Cs3H5Se15Tl2 (#4) by ML-r2SCAN+rVV10 -> m_h 3.5 m₀
Ag3In2O12P3 (#15) by ML-DFT-r2SCAN -> m_h 11.2 m₀
Ba(SCN)Cl·H2O (#62) by ML-r2SCAN+rVV10 -> m_h 3.8 m₀
Na3NbO4 (P2/c) by ML-DFT-r2SCAN -> m_h 7.6 m₀
CeCoF9Mn (#142) by ML-r2SCAN+U+rVV10 -> m_h 6.7 m₀
Li5Ta6Bi3O22 (P-1) by ML-r2SCAN+rVV10 -> m_h 4.1 m₀
Cs2SbCuCl6 (Fm-3m) by ML-r2SCAN+rVV10 -> m_h 0.48 m₀
I5Li3Tl2 (#12) by ML-r2SCAN+rVV10 -> m_h 0.87 m₀
germanium nitride (#14) by ML-r2SCAN, averaged at 300 K, over all directions -> direction-averaged hole mass 2.21 m₀
strontium cerate (#167) by ML-DFT-r2SCAN -> m_h 1.72 m₀
Cs2O12PtU3 (#166) by ML-DFT-r2SCAN -> m_h 2.54 m₀
As8Ba5 (#12) by ML-r2SCAN+rVV10 -> m_h 0.83 m₀
CoO14Si4Sn4Zn (#81) by ML-r2SCAN+U -> m_h 6.4 m₀
C3Mg2Mn (#36) by ML-DFT-r2SCAN -> m_h 1.44 m₀
BeCClSc (#186) by ML-DFT-r2SCAN -> m_h 1.18 m₀
Rb2LiPbCl5 (Cmc21) by ML-r2SCAN+rVV10 -> m_h 2.41 m₀
Ag2Cl8CsK4Rb (#12) by ML-r2SCAN+rVV10 -> m_h 7.8 m₀
F6FrMgRh (#2) by ML-DFT-r2SCAN -> m_h 17.7 m₀
Bi3Rb6S13Sb3Sn (#82) by ML-r2SCAN+rVV10 -> m_h 1.65 m₀
antimony telluride (#12) by ML-DFT-r2SCAN -> m_h 0.245 m₀
O8P2ZnZr (#58) by ML-DFT-r2SCAN -> m_h 2.89 m₀
Ga7Te10 (#155) by ML-r2SCAN+rVV10 -> m_h 2.71 m₀
BiO(PO4) (P212121) by ML-DFT-r2SCAN -> m_h 5.8 m₀
Ag6As3Li3S13Si (#121) by ML-DFT-r2SCAN -> m_h 1.40 m₀